Surrogate-model predictions

* Pt (platinum), $\mathrm{Va_{Pt}}$-mediated $\mathrm{Zn_{Pt}}$ diffusion: ML-r²SCAN migration barrier 1.29 eV
* α-quartz germania (P3$_1$21, trigonal), interstitial Bi diffusion, +3 charge state: surrogate HSE06 migration barrier 0.91 eV
* corundum aluminum oxide (R$\bar{3}$c, rhombohedral), $\mathrm{Va_{Al}}$-mediated $\mathrm{Mn_{Al}}$ diffusion, -2 charge state: ML-estimated r²SCAN migration barrier 2.69 eV
* MgO (magnesia), interstitial Ti diffusion, neutral: ML-r²SCAN migration barrier 1.03 eV
* 4H-silicon carbide (P6$_3$mc, hexagonal), interstitial Ta diffusion, +2 charge state: ML-predicted r²SCAN migration barrier 2.17 eV
* Sc2O3 (Ia-3), Fe migration by the interstitial mechanism, bixbyite, charge +2: estimated HSE06 migration barrier 1.49 eV
* Si2N2O (Cmc21), Sn migration by the interstitial mechanism, orthorhombic, charge +2: ML-estimated HSE06 migration barrier 0.89 eV
* GaN (gallium(III) nitride), interstitial Ti diffusion, neutral: ML-estimated r²SCAN migration barrier 1.82 eV
* zinc-blende boron arsenide (F$\bar{4}$3m, cubic), interstitial H diffusion, -1 charge state: estimated r²SCAN migration barrier 1.14 eV
* rhombohedral lithium tantalate (R3c, rhombohedral), interstitial Pd diffusion, +2 charge state: ML-r²SCAN migration barrier 1.92 eV
* AlN (aluminum nitride), $\mathrm{Va_{Al}}$-mediated $\mathrm{Mo_{Al}}$ diffusion, neutral: ML-HSE06 migration barrier 3.19 eV
* orthorhombic nickel monosilicide (Pnma, orthorhombic), $\mathrm{Va_{Ni}}$-mediated $\mathrm{Br_{Ni}}$ diffusion: estimated r²SCAN migration barrier 2.32 eV